Estimated by a model fitted to DFT

ML-predicted DFT-HSE06 predicts that nitrogen in an interstitial position complexed with boron at the silicon position (Nᵢ–B_Si) in 4H-silicon carbide (P6₃mc, hexagonal) has a pair binding energy for B_Si[0] + Nᵢ[2+] ⇌ (B_Si–Nᵢ)[2+] (positive means attraction) of 2.97 eV.